Surrogate-model predictions

Fm-3m CaTe(100) on F-43m CdS(110)
functional: ML-predicted r2SCAN+rVV10
W_sep: 0.4 J m-2

MgAu(110)/SrBiO3(10-1)
functional: ML-predicted r2SCAN+rVV10
remark: this method failed a lab check: work of separation
W_sep: 2.2 J m-2

bcc W(110)/CaGe2O5(100)
functional: ML-predicted r2SCAN+rVV10
remark: this method failed a lab check: work of separation
W_sep: 2.1 J m-2

HfRu(100)/NbRuSb(100)
functional: ML-predicted r2SCAN+rVV10
remark: this method failed a lab check: work of separation
W_sep: 3.5 J m-2

Pm-3m HoHg(110) on Im-3m V(110)
functional: ML-predicted r2SCAN+rVV10
W_sep: 3 J m-2

I4/mmm In(001) on Pm-3m Sc3InN(110)
functional: ML-predicted r2SCAN+rVV10
W_sep: 1.8 J m-2

Pt(001)/LiAlO2(100) interface
functional: ML-predicted r2SCAN+rVV10
remark: this method failed a lab check: a work of adhesion's change between two substrates
W_sep: 0.7 J m-2

Immm Nb3B4(001) on Pm-3m LaSn3(110)
functional: ML-predicted r2SCAN+rVV10
W_sep: 2.9 J m-2